Surrogate-model predictions

RuO2(110)/PdSi(011) interface by ML-predicted r²SCAN+rVV10 -> W_sep 2.28 J/m2
Cc Cu2SnS3(010) on Fm-3m NdN(100) by ML-predicted r²SCAN+rVV10 -> W_sep 1.36 J/m2
Hf3Ge2(111)/LiBr(100) interface by ML-predicted r²SCAN+rVV10 (remark: this method failed a lab check: work of separation) -> W_sep 0.61 J/m2
corundum-type Al2O3(01−12)–CuZn(110) interface by ML-predicted r²SCAN+rVV10 (remark: this method failed a lab check: a work of adhesion's change between two substrates) -> W_sep 0.97 J/m2
MgB2(10-10)/Mg2Ge(110) interface by ML-predicted r²SCAN+rVV10 (remark: this method failed a lab check: work of separation) -> W_sep 2.5 J/m2
K(110)/Cu2SnTe3(010) interface by ML-predicted r²SCAN+rVV10 -> W_sep 1.48 J/m2
Ir2Si(010)/Cu(110) interface by ML-predicted r²SCAN+rVV10 -> W_sep 3.65 J/m2
Re(10-11)/SnO(001) interface by ML-predicted r²SCAN+rVV10 (remark: this method failed a lab check: work of separation) -> W_sep 1.75 J/m2
HfC(100)/WSi2(001) interface by ML-predicted r²SCAN+rVV10 -> W_sep 4.34 J/m2
MgAu(110)/TaN(10-10) (P-62m) interface by ML-predicted r²SCAN+rVV10 -> W_sep 2.74 J/m2
Ni3Ge(100)/Ni(111) interface by ML-predicted r²SCAN+rVV10 -> W_sep 4.65 J/m2
Pnma Ir3Si4(100) on Fm-3m Pd(110) by ML-predicted r²SCAN+rVV10 -> W_sep 4.69 J/m2
LaSn3(110)/rhombohedral Al2O3(01-12) interface by ML-predicted r²SCAN+rVV10 (remark: this method failed a lab check: work of separation) -> W_sep 0.79 J/m2
Co2MnAl(111)/ScVO4(101) interface by ML-predicted r²SCAN+rVV10 (remark: this method failed a lab check: work of separation) -> W_sep 1.87 J/m2
PtAs2(100)/ZnGa2O4(100) interface by ML-predicted r²SCAN+rVV10 -> W_sep 1.65 J/m2
ScPd3(111)/TaS2(0001) interface by ML-predicted r²SCAN+rVV10 -> W_sep 2.08 J/m2
SiO2(001) (P41212)/IrF3(10-14) interface by ML-predicted r²SCAN+rVV10 -> W_sep 2.54 J/m2
Ti2AlN(0001)/NbSe2(0001) interface by ML-predicted r²SCAN+rVV10 -> W_sep 3.09 J/m2
Ru(0001)/ZnSe(100) interface by ML-predicted r²SCAN+rVV10 (remark: this method failed a lab check: work of separation) -> W_sep 2.14 J/m2
La(001) on NiSi2(110) (fluorite structure) by ML-predicted r²SCAN+rVV10 (remark: this method has passed no lab check, and failed one on pairs that react) -> W_sep 2.75 J/m2
Pt3Si(110)/Tc(0001) interface by ML-predicted r²SCAN+rVV10 -> W_sep 4.69 J/m2
P-62m TaN(10-11) on Cmcm Zr3AlN(021) by ML-predicted r²SCAN+rVV10 -> W_sep 3.72 J/m2
Y5Ge3(10-10)/CsF(100) interface by ML-predicted r²SCAN+rVV10 (remark: this method failed a lab check: work of separation) -> W_sep 1.02 J/m2
LaMg2(100)/CuAl2(211) interface by ML-predicted r²SCAN+rVV10 -> W_sep 2.23 J/m2
TaO2(100)/KAlF4(102) interface by ML-predicted r²SCAN+rVV10 (remark: this method failed a lab check: work of separation) -> W_sep 0.66 J/m2
P63/m Ca5P3O12F(0001) on P-3m1 BaMg2Bi2(0001) by ML-predicted r²SCAN+rVV10 -> W_sep 0.91 J/m2
NbTe2(20-1)/CoGe(001) interface by ML-predicted r²SCAN+rVV10 -> W_sep 1.4 J/m2
HfSiO4(101)–V(110) interface by ML-predicted r²SCAN+rVV10 (remark: this method failed a lab check: a work of adhesion's change between two substrates) -> W_sep 2.03 J/m2
ZrC(110)–Pt3Sn(111) interface by ML-predicted r²SCAN+rVV10 (remark: this method has passed no lab check, and failed one on pairs that react) -> W_sep 3.88 J/m2
P42/mnm Ti2N(110) on R-3m Tl2O(0001) by ML-predicted r²SCAN+rVV10 (remark: this method failed a lab check: work of separation) -> W_sep 1.61 J/m2
Al(111)/HfW2(100) interface by ML-predicted r²SCAN+rVV10 -> W_sep 4.74 J/m2
ThP(100)/WB(001) interface by ML-predicted r²SCAN+rVV10 -> W_sep 2.3 J/m2